Machine-learning estimates (not simulated directly)

Li7SbSe6 (R3)
functional: ML-DFT (r2SCAN)
elastic tensor component C44: 14 GPa

Rb4K2Fe2O5 (#12)
functional: ML-r2SCAN+U
vibrational Helmholtz free energy at 50 K: 35 meV/atom

NiMnPdGe (#216)
functional: ML-DFT (r2SCAN)
cohesive energy (E_coh): 4.3 eV atom⁻¹

Sc2TiAl4CoOs (#123)
functional: ML-DFT (r2SCAN)
reflectance at the dip: 44 %